Machine-learning estimates, not calculations

surrogate HSE06 predicts that Mo on W's site next to interstitial C in 2H-WS2 in P63/mmc (remark: shallow levels aren't counted) has a (2+/+) charge transition level above the VBM of 0.36 eV.

surrogate HSE06 gives the V_O-P_O associate in theta-Al2O3 (remark: shallow levels aren't counted) a (2+/+) charge transition level above the VBM of 1.73 eV.

surrogate HSE06 gives the In_Zr-In_Zr associate in monoclinic ordered Hf0.5Zr0.5O2 in Pc (an ordered alloy) an E_b (isolated defects minus complex) for In_Zr⁻ + In_Zr⁻ ⇌ (In_Zr-In_Zr)²⁻ of -0.11 eV.

ML-estimated HSE06 gives Sn on Si's site next to interstitial Na in 4H-SiC in P63mc an E_b (isolated defects minus complex) for Sn_Si⁰ + Na_i⁺ ⇌ (Sn_Si-Na_i)⁺ of 0.13 eV.